MgAl2SiAs4 in Pmc21; ML-r2SCAN+rVV10; estimated direct band gap: 1.72 eV
triclinic Nd2BaPdO6 (neodymium barium palladium oxide) in No. 2; ML-r2SCAN+U and HSE06; high-frequency polarizability α_∞: 20.1 Å³ per formula unit